At the ML-r2SCAN+rVV10 level, glassy 76.5ZnO·20.4Ga₂O₃·3.1In₂O₃ (remark: a learned potential made the glass) shows a tensile modulus of 95 GPa.
At the ML-DFT-r2SCAN level, melt-quenched amorphous Ca₇₁Mo₁₅Zr₁₄ (remark: a learned potential made the glass) shows a density (d) of 2.48 g/cc.
At the ML-DFT-r2SCAN level, the (001) surface of Be2Cu10Ru3 (P4/nmm) shows a vacuum work function of 4.44 eV.
According to ML-DFT-r2SCAN, the (11-20) surface of SrAu2 (P6/mmm) has a surface formation energy of 0.74 J m-2.